Estimated by a model fitted to DFT

R-3m CuInO2(01-12)/Cmcm CaPtO3(001)
functional: estimated r2SCAN+rVV10
work of separation: 1.6 J/m2

Pnma CaSnO3(001)/Fm-3m PbTe(110)
functional: estimated r2SCAN+rVV10
work of separation: 0.6 J/m2